Compound  Space group  Functional  Efficiency of an ideal solar cell 0.5 μm thick by direct absorption [%]
C6H6HgCl2N4  P21/c  ML-r2SCAN+rVV10 shifted to the HSE06 gap  0
Ag3Sc(AsO4)2  C2/m  ML-r2SCAN shifted to the HSE06 gap  2
Si15H6BrF4N  P-1  ML-r2SCAN+rVV10 shifted to the HSE06 gap  16
AuIrTe2  R-3m  ML-r2SCAN+rVV10 shifted to the HSE06 gap  8
Ba4Sr11Tl3Os3O24  P1  ML-r2SCAN shifted to the HSE06 gap  22
Ag6UO6  R-3m  ML-r2SCAN shifted to the HSE06 gap  8
KMnH3  Imm2  ML-r2SCAN shifted to the HSE06 gap  6
Li2RhF8  C2/m  ML-r2SCAN shifted to the HSE06 gap  15
Ca2Sc2O5  P2_1/c  ML-r2SCAN shifted to the HSE06 gap  0
Cs2S3  Cmc2_1  ML-r2SCAN+rVV10 shifted to the HSE06 gap  9
Cs3GaAs2  P2_1/c  ML-r2SCAN+rVV10 shifted to the HSE06 gap  24
BaLa2TiO7  P2_1/c  ML-r2SCAN shifted to the HSE06 gap  0
RbAuGaSe2S  C2/m  ML-r2SCAN+rVV10 shifted to the HSE06 gap  21
Sc6TeO12  R-3  ML-r2SCAN shifted to the HSE06 gap  0
KMnInBr4  P2_1/m  ML-r2SCAN+U+rVV10 shifted to the HSE06 gap  0
CsFeCo2BCl10  P-1  ML-r2SCAN+U+rVV10 shifted to the HSE06 gap  1
Na6BaH8  Fm-3m  ML-r2SCAN shifted to the HSE06 gap  0
Rb2AcBiSe4  P2/m  ML-r2SCAN shifted to the HSE06 gap + spin-orbit coupling  20
HfF4  P-1  ML-r2SCAN shifted to the HSE06 gap  0
(C8H14As2)Cl2  P-1  ML-r2SCAN+rVV10 shifted to the HSE06 gap  0
Ag2PaCr2S7  C2/m  ML-r2SCAN+U shifted to the HSE06 gap  24
K2RbNa9Cl24  R-3  ML-r2SCAN+rVV10 shifted to the HSE06 gap  1
GaBiWO6  P-31c  ML-r2SCAN+U shifted to the HSE06 gap  2
Si4Sn7TeS14  P212121  ML-r2SCAN+rVV10 shifted to the HSE06 gap  14
RbBeLaS3  Cmcm  ML-r2SCAN shifted to the HSE06 gap  1
C13H19NO  Cc  ML-r2SCAN+rVV10 shifted to the HSE06 gap  0
RbAgCaBr4  Imma  ML-r2SCAN+rVV10 shifted to the HSE06 gap  0
KSnBr2F  P2_1/m  ML-r2SCAN shifted to the HSE06 gap  0
Zn2OTe  I-42d  ML-r2SCAN shifted to the HSE06 gap  26
Sc2Tl3GaO9  Pnma  ML-r2SCAN shifted to the HSE06 gap + spin-orbit coupling  15
Zr2N2Se  P6_3/mmc  ML-r2SCAN shifted to the HSE06 gap  1
Ba2YAlTe5  Cmc2_1  ML-r2SCAN+rVV10 shifted to the HSE06 gap  20